{"formula": "TiO2 (100) [P4_2/mnm] on a Bi2SiO5 (110) substrate", "xc": "ML-r2SCAN+rVV10", "remark": "this method failed a lab check", "work of separation [J m⁻²]": 0.7}
{"formula": "BaZn3H", "sg": "P2_1/m, no. 11", "xc": "ML-r2SCAN", "shear modulus [GPa]": 15}
{"formula": "a-Sc0.12Se0.88", "xc": "ML-r2SCAN+rVV10", "remark": "a learned potential made the glass", "Young's modulus [GPa]": 16}
{"formula": "BeF2", "sg": "Cmce, no. 64", "xc": "ML-HSE06+D3", "predicted Eg [eV]": 10.4}
{"formula": "K8UMoO10(100)", "sg": "I-4, no. 82", "xc": "ML-r2SCAN+U", "ionization energy [eV]": 3.5}
{"formula": "Cr6InSi", "sg": "Pm-3, no. 200", "xc": "ML-r2SCAN", "bulk modulus B0 [GPa]": 82}
{"formula": "Cu4SnS10", "sg": "R3m", "case": "Cu migration by the vacancy mechanism, charge: 1, path: the easiest", "xc": "ML-HSE06 on a learned potential's paths", "activation barrier for hopping [eV]": 0.9}
{"formula": "PdCuAg(011)", "sg": "Cmcm, no. 63", "xc": "ML-r2SCAN", "ΔE_H* (r2SCAN) [eV]": -0.3}
{"formula": "Hf5RhSe12", "sg": "C2/m", "xc": "ML-r2SCAN+rVV10", "plasma frequency [eV]": 1.5}
{"formula": "Ni3GaGe2(10-11)", "sg": "P6/mmm, no. 191", "xc": "ML-RPBE", "RPBE adsorption energy of N [eV]": 0.8}
{"formula": "As2Te3", "sg": "C2/m", "case": "S on As's site, in the growth that favours it most", "xc": "ML-r2SCAN+rVV10 with HSE06 band edges", "remark": "further charges may be stable", "midgap formation energy [eV]": 1.0}
{"formula": "Ti2Au5As2", "sg": "Pmc2_1, no. 26", "case": "vacancy-mediated arsenic self-diffusion, path: the easiest", "xc": "ML-r2SCAN on a learned potential's paths", "activation barrier for hopping [eV]": 0.9}